# ML estimates for possibly hypothetical materials (not first-principles results)

the β-(AlxGa1−x)2O3 (x = 0.625)/β-Al0.25In0.25Ga1.5O3 heterojunction, pseudomorphic on β-Al1.25In0.25Ga0.5O3(−201) was studied in an ML model of a dielectric-dependent hybrid + SOC (remark: this method failed a lab check), where its valence band step from the second layer to the first layer equals -0.4 eV.
Within an ML model of a dielectric-dependent hybrid + SOC, SrHf0.25Sn0.75O3/NaTa0.5Sb0.5O3 on Ba0.5Pb0.5TiO3(001) (remark: this method failed a lab check) is found to have a valence band step from the second layer to the first layer of -0.1 eV.
Within an ML model of a dielectric-dependent hybrid + SOC, the β-(AlxIn1−x)2O3 (x = 0.75)/β-Al0.5In0.25Ga1.25O3 heterojunction, pseudomorphic on β-AlGaO3(−201) (remark: this method failed a lab check) is found to have a valence band step from the second layer to the first layer of -0.2 eV.
Within an ML model of a dielectric-dependent hybrid + SOC, the PbTiO3/KNbO3 heterojunction, pseudomorphic on La0.5Y0.5Sc0.5Lu0.5O3(001) (remark: this method failed a lab check) is found to have a valence band step from the second layer to the first layer of 0.8 eV.
Within an ML model of a dielectric-dependent hybrid + SOC, the LaxY1−xScO3 (x = 0.5)/SrZrxHf1−xO3 (x = 0.75) heterojunction, pseudomorphic on NaTa0.25Sb0.75O3(001) (remark: this method failed a lab check) is found to have a valence band step from the second layer to the first layer of 0.6 eV.
β-AlIn0.25Ga0.75O3/β-Al1.5Ga0.5O3 on β-Ga2O3(001) was studied in an ML model of a dielectric-dependent hybrid + SOC (remark: this method failed a lab check), where its valence band step from the second layer to the first layer equals 0.2 eV.
Within an ML model of a dielectric-dependent hybrid + SOC, the NaNbO3/CaHfO3 heterojunction, pseudomorphic on LSAT(001) (remark: this method failed a lab check) is found to have a valence band step from the second layer to the first layer of 0.1 eV.
Within an ML model of a dielectric-dependent hybrid + SOC, the β-(AlxGa1−x)2O3 (x = 0.125)/β-Al0.25In0.5Ga1.25O3 heterojunction, pseudomorphic on β-Al0.25In0.25Ga1.5O3(−201) (remark: this method failed a lab check) is found to have a valence band step from the second layer to the first layer of -0.3 eV.
Within an ML model of a dielectric-dependent hybrid + SOC, the Sr0.5Pb0.5Hf0.75Sn0.25O3/KTaxNb1−xO3 (x = 0.75) heterojunction, pseudomorphic on KTaO3(001) (remark: this method failed a lab check) is found to have a valence band step from the second layer to the first layer of 0.8 eV.
Within an ML model of a dielectric-dependent hybrid + SOC, the KNbO3/AgNbO3 heterojunction, pseudomorphic on Ca0.5Pb0.5SnO3(001) (remark: this method failed a lab check) is found to have a valence band step from the second layer to the first layer of -0.6 eV.
Within an ML model of a dielectric-dependent hybrid + SOC, the LaxBi1−xScO3 (x = 0.5)/KTaO3 heterojunction, pseudomorphic on KTaO3(001) (remark: this method failed a lab check) is found to have a valence band step from the second layer to the first layer of 1.0 eV.
Within an ML model of a dielectric-dependent hybrid + SOC, the LaAlxSc1−xO3 (x = 0.75)/LaScO3 heterojunction, pseudomorphic on Ba0.5Pb0.5Zr0.25Sn0.75O3(001) (remark: this method failed a lab check) is found to have a valence band step from the second layer to the first layer of 0.1 eV.